Throughout this document, values are a machine-learned model's estimates of what the named functional would produce, not calculations or measurements. Some random noise has been added.

Evaluating the binding energy (positive if they attract) (between neutral defects) for Ba on B's site next to interstitial Cr in h-BN (P63/mmc) with ML-estimated HSE06 gives 5.8 eV.
The table lists the ML-estimated HSE06 binding energy (positive = bound) for neutral pair from neutral constituents for the S-H pair (S_i–H_F) in cubic calcium difluoride as 3.84 eV.
Estimated E$_{bind}$ (neutral defects, positive = bound) for F$_{\mathrm{Ge}}$–Sb$_{\mathrm{Ge}}$ in α-germanium (ML-estimated HSE06): 0.9 eV.
In the ML-estimated r²SCAN description of the F_i defect where SrSi (relaxed from COD 1538529) meets SiGe(110) (remark: an idealized interface), the bulk-to-interface transfer energy (dopant energy at the best interface site minus that in the semiconductor) is -1.1 eV.
Entry for Co on Cd's site next to interstitial Ni in zinc-blende CdTe (F-43m): ML-estimated HSE06 binding energy (energy cost of separating the pair) for neutral pair from neutral constituents = about 1.5 eV.
For the binding energy (positive if they attract) (between neutral defects) for the zinc-hafnium pair (Zn<sub>Si</sub>–Hf<sub>i</sub>) in Si-I, the ML-estimated HSE06 value is 1.8 eV.
ML-estimated r²SCAN segregation energy (minimum dopant energy over interface sites minus its energy within the semiconductor) for one zinc atom in place of a host Si atom at the interface of Si(111) with an overlayer of CoSi2 (remark: an idealized interface): about -1.13 eV.
For Ta(110)/ZrO2(101) (tetragonal zirconia structure) with 10.3 atoms of fluorine per square nanometre between film and substrate (remark: not checked against measurements), we find the ML-estimated r²SCAN relaxed adhesion energy (work per area to split the interface, minimized over which surface keeps the impurity) to be 0.74 J/m².
Note that the ML-estimated HSE06 pairing energy (> 0 is attractive) for neutral defects for a nearest-neighbor Li_i–Ti_i pair in rutile TiO2 (P42/mnm) is -0.2 eV.
Using ML-estimated HSE06, we find that the incremental interstitial binding energy for diamond cubic Si (Fd-3m, no. 227) containing the cobalt interstitial attached to a complex of one vacancy and three Se on adjoining lattice sites (remark: all defects neutral) is about 1.49 eV.
